Surrogate-model predictions for real and hypothetical materials (not simulated directly):

1. BiCoO3 (space group Pna21), neutral O vacancy, O-rich: ML-r²SCAN energy of formation with atoms fixed at their unrelaxed positions 2.9 eV
2. LaAlSb (space group #62), neutral lanthanum vacancy (V_La), at the La-rich extreme: ML-r²SCAN energy of formation with atoms fixed at their unrelaxed positions 3.4 eV
3. Ba₄TiCu₃Ag (space group #65), neutral silver vacancy (V_Ag), at the Ag-rich extreme: ML-r²SCAN energy of formation with atoms fixed at their unrelaxed positions 0.9 eV
4. PdCo₂B (space group #62), neutral palladium vacancy (V_Pd), at the Pd-rich extreme: ML-r²SCAN energy of formation with atoms fixed at their unrelaxed positions 1.8 eV
5. Cs4Ta3NbO12 (space group R3), neutral Ta vacancy, Ta-rich: ML-r²SCAN energy of formation with atoms fixed at their unrelaxed positions 20 eV
6. RaTi4(PO4)6 (space group R-3), neutral P vacancy, P-rich: ML-r²SCAN energy of formation with atoms fixed at their unrelaxed positions 17 eV
7. MnVTe3 (space group R-3), neutral Te vacancy, Te-rich: ML-r²SCAN energy of formation with atoms fixed at their unrelaxed positions 2.2 eV
8. Y9Ti2Tc2B16Pt12C9 (space group P21/m), neutral B vacancy, B-rich: ML-r²SCAN energy of formation with atoms fixed at their unrelaxed positions 2.2 eV
9. La3BMnS7 (space group P63), neutral S vacancy, S-rich: ML-r²SCAN energy of formation with atoms fixed at their unrelaxed positions 3.8 eV
10. ThNiGe (space group #129), neutral nickel vacancy (V_Ni), at the Ni-rich extreme: ML-r²SCAN energy of formation with atoms fixed at their unrelaxed positions 0.9 eV
11. Pb₂Al₂S₃ (space group #164), neutral lead vacancy (V_Pb), at the Pb-rich extreme: ML-r²SCAN energy of formation with atoms fixed at their unrelaxed positions 0.7 eV
12. Ge₂W₂S₈O₁₁ (space group #6), neutral oxygen vacancy (V_O), at the O-rich extreme: ML-r²SCAN+rVV10 energy of formation with atoms fixed at their unrelaxed positions 3.8 eV